Nb₇Ti₇ScHfP₈ (C2/m, No. 12) by ML-r²SCAN => resistivity × MFP, worst axis 31 ×10⁻¹⁶ Ω m²
TaHfB₃ (Cmcm, No. 63) by ML-r²SCAN => ε2 at 3 eV excluding the intraband (Drude) term 15
LiLa4U2PdS12 (P21/c) by ML-r²SCAN+rVV10 => vibrational contribution to the free energy at 600 K -150 meV atom⁻¹
Cu₂Ni₂MgLa (P3̄m1, No. 164) by ML-r²SCAN => E_coh per atom 3.9 eV atom⁻¹
Si₀.₆₈Al₀.₃₂O₁.₀₉₉N₀.₄₉₄ glass by ML-r²SCAN+rVV10 (remark: a learned potential made the glass) => average cation CN 4.1
Cu₅Pd₅Y₂ (Pmmm, No. 47) by ML-r²SCAN => ε2 at 0.75 eV excluding the intraband (Drude) term 46
InCa₂CuS₄ (I4̄2m, No. 121) by ML-r²SCAN => ε_ion 5
In₂ZnF₈ (Pmn2₁, No. 31) by ML-r²SCAN => average speed of sound 2.8 km/s